Machine-learning estimates, not calculations

Formula; Symmetry; Case; Theory; Remark; Result
ordered Hf0.5Zr0.5O2; #7; P_O-Si_Zr pair, an ordered alloy; ML-estimated HSE06 hybrid DFT; -; complex binding energy (P_O^+5 + Si_Zr^0 → (P_O-Si_Zr)^+5, energy released on pairing) 2.9 eV
hexagonal La2O3; P-3m1; In on La's site next to K on La's site; ML-estimated HSE06 hybrid DFT; shallow levels aren't counted; (+1/0) defect level above the top of the valence band 0.39 eV
anatase titanium dioxide; #141; As diffusing interstitially, charge state +3; ML-predicted r2SCAN meta-GGA; -; migration barrier 1.39 eV
θ-alumina; -; P_Al-Sn_Al pair; surrogate HSE06 hybrid DFT; shallow levels aren't counted; (−1/−3) defect level above the top of the valence band 6.08 eV
rutile SnO2; P42/mnm; N on O's site next to interstitial Ni; ML-predicted HSE06 hybrid DFT; shallow levels aren't counted; (+6/+5) defect level above the top of the valence band 0.02 eV
bixbyite In2O3; Ia-3; Cl on O's site next to Zr on In's site; ML-HSE06 hybrid DFT; -; complex binding energy (neutral pair from neutral constituents, energy released on pairing) -0.59 eV
rhombohedral lanthanum aluminate; #167; F_O-Li_Al pair; estimated HSE06 hybrid DFT; shallow levels aren't counted; (+2/+1) defect level below the bottom of the conduction band 4.99 eV
HfSiO4; I41/amd; Cu on Hf's site next to Na on Hf's site; ML-estimated HSE06 hybrid DFT; shallow levels aren't counted; (−3/−4) defect level above the top of the valence band 2.19 eV
cuprite cuprous oxide; #224; Co diffusing interstitially, charge state +1; surrogate HSE06 hybrid DFT; -; migration barrier 0.64 eV
rutile germanium dioxide; -; Mg_Ge-W_Ge pair; ML-estimated HSE06 hybrid DFT; -; complex binding energy (neutral pair from neutral constituents, energy released on pairing) 6.05 eV
CuAu-I ordered InGaAs2; P-4m2; Hf on Ga's site next to interstitial H, an ordered alloy; estimated HSE06 hybrid DFT; shallow levels aren't counted; (+2/0) defect level above the top of the valence band 0.48 eV
low quartz (silica); -; As_O-Mg_Si pair; ML-HSE06 hybrid DFT; shallow levels aren't counted; (−1/−2) defect level above the top of the valence band 5.6 eV